Neural-network predictions for materials that may not exist

With ML-DFT-r2SCAN, we obtain for Ti3TaP4 (Pm-3m) a vibrational Helmholtz free energy at 600 K of -98 meV per atom.
With ML-r2SCAN+U, we obtain for K3AgNi2F9 (C2/m) a m_e* (DOS) of 4.2 m_0.
Calculations on K2LiI3 (Pnma) with ML-r2SCAN+rVV10 yield an elastic constant C44 of 4.8 GPa.
Calculations on Ba5Zn2Sn5 (C2/m) with ML-DFT-r2SCAN yield a maximum plasma energy ħω_p of 3.00 eV.
With ML-DFT-r2SCAN, we obtain for MnFeGe2 (Amm2) a transverse sound velocity of 2.88 km/s.
With ML-r2SCAN+U+rVV10 shifted to the HSE06 gap, we obtain for RbTl7Ni4Br16 (P-1) a real part of the refractive index for E ∥ c at 589 nm of 2.18.
With ML-DFT-r2SCAN, we obtain for TiCu3Si3 (P-1) a transverse sound velocity of 3.50 km/s.
With ML-r2SCAN+rVV10, we obtain for Rb6Li3Np3Sn6Te14Se4 (P-1) a T_D derived from the average phonon frequency of 202 K.
Calculations on CaMgNi2Sn2 (P-3m1) with ML-DFT-r2SCAN yield a worst-axis ρ_0λ of 30.1 ×10⁻¹⁶ Ω m².
Calculations on Mg3Ni2Ge3 (Cmcm) with ML-DFT-r2SCAN yield an intensity reflection coefficient at 633 nm of 52.7 %.
With ML-r2SCAN+rVV10, we obtain for La(001) on Ta-ended TaN(0001) (ε-TaN structure) (remark: this method failed a lab check) a wetting angle of 0 °.
Calculations on GaAsSe4 (P21/c) with ML-r2SCAN+rVV10 yield an estimated direct gap E_g^dir of 1.31 eV.
Calculations on La5Ni2Ga3 (Cmcm) with ML-DFT-r2SCAN yield an intensity reflection coefficient at 550 nm of 56.5 %.
With ML-DFT-r2SCAN, we obtain for InCu3P6S20 (C2/c) an elastic constant C12 of 15 GPa.
With ML-DFT-r2SCAN, we obtain for Zr7Ti2Co8Ir3 (P4/mbm) an estimated band gap in the presence of spin-orbit coupling of 0.00 eV.
With ML-DFT-r2SCAN, we obtain for Ru8Pt3 (C2/m) a spin polarization P of the electric current of -2 %.